Estimates for ideal, clean interfaces

crystal, functional, remark, work of separation [J m⁻²]
Pd20Te7(01-12) [R-3]/PrOBr(001) [P4/nmm], estimated r2SCAN+rVV10, this method failed a lab check: work of separation, 0.38
Cu3Ge(001) [Pmmn]/CuMnAs(001) [P4/nmm], estimated r2SCAN+rVV10, -, 2.87
P3121 Te(10-10) on Fm-3m NaI(100), estimated r2SCAN+rVV10, -, 0.21
PdTe2(0001) [P-3m1]/CuAl(001) [C2/m], estimated r2SCAN+rVV10, -, 1.48
Nb4N5(001) [I4/m]/InBi(001) [P4/nmm], estimated r2SCAN+rVV10, -, 0.83
CdS(110) [F-43m]/GaAs(100) [F-43m], estimated r2SCAN+rVV10, -, 0.9
BaMgF4(010) [Cmc2_1]/Sc4C3(110) [I-43d], estimated r2SCAN+rVV10, -, 1.22
V3B2(110) [P4/mbm]/V(110) [Im-3m], estimated r2SCAN+rVV10, -, 7.49
TiH2(101) [I4/mmm]/ScGe(001) [Cmcm], estimated r2SCAN+rVV10, -, 1.71
Cmcm TiSi2(021) on Fm-3m BaF2(110), estimated r2SCAN+rVV10, this method failed a lab check: work of separation, 0.41
CsAgO(110) [I4/m]/As2Te3(001) [C2/m], estimated r2SCAN+rVV10, -, 0.35
LaRh(010) [Cmcm]/TiAl3(112) [I4/mmm], estimated r2SCAN+rVV10, -, 2.09
P63/mmc ZrNi3(10-10) on R-3m B(10-11), estimated r2SCAN+rVV10, this method failed a lab check: work of separation, 4.75
YGa2(11-20) [P6/mmm]/NbN(10-12) [P-6m2], estimated r2SCAN+rVV10, -, 2.82
YCu5(0001) [P6/mmm]/Pt3Si(11-1) [C2/m], estimated r2SCAN+rVV10, -, 3.87
Cu3Al(100) [Pmmn]/NbAs2(20-1) [C2/m], estimated r2SCAN+rVV10, -, 2.41
La(100) [Fm-3m]/LuMg(100) [Pm-3m], estimated r2SCAN+rVV10, -, 2.31
KMgF3(110) with a TiAl(101) overlayer, estimated r2SCAN+rVV10, this method failed a lab check: a work of adhesion's change between two substrates, 0.71
Pt(111) [Fm-3m]/BaBr2(101) [Pnma], estimated r2SCAN+rVV10, this method failed a lab check: work of separation, 0.64
Cu2ZnSnS4(100) [I-4]/BiO2(100) [C2/c], estimated r2SCAN+rVV10, -, 0.28
B-terminated MgB2(10−14) with a Cu3Au(111) overlayer, estimated r2SCAN+rVV10, "this method has passed no lab check, and failed one on pairs that react", 2.46
Ta2B(001) [I4/mcm]/ThRh3(100) [Pm-3m], estimated r2SCAN+rVV10, -, 6.48
Mo2GaC(10-12) [P6_3/mmc]/TiSe2(0001) [P-3m1], estimated r2SCAN+rVV10, -, 1.32
Ni3Se2(10-11) [R32]/HfC(100) [Fm-3m], estimated r2SCAN+rVV10, -, 1.42
LaCuOS(101) [P4/nmm]/BaCu2S2(001) [Pnma], estimated r2SCAN+rVV10, -, 1.53
CaCl2(110) [Pnnm]/KBiS2(10-14) [R-3m], estimated r2SCAN+rVV10, -, 0.45
Zr5Te6(11-20) [P-3m1]/AgCd2GaS4(100) [Pmn2_1], estimated r2SCAN+rVV10, this method failed a lab check: work of separation, 1.42
TiGa3(001) [I4/mmm]/HfRu(100) [Pm-3m], estimated r2SCAN+rVV10, -, 4.34
TiAl(101) on N-ended Ta2N(−12−11) (ε-Fe2N structure), estimated r2SCAN+rVV10, "this method has passed no lab check, and failed one on pairs that react", 3.89
IrO2(110) [P4_2/mnm]/NbSi2(0001) [P6_222], estimated r2SCAN+rVV10, -, 3.37
WC(11-20) [P-6m2]/Tc(10-11) [P6_3/mmc], estimated r2SCAN+rVV10, -, 6.09
Mg(0001) [P6_3/mmc]/BaAl2O4(0001) [P6_322], estimated r2SCAN+rVV10, this method failed a lab check: work of separation, 1.12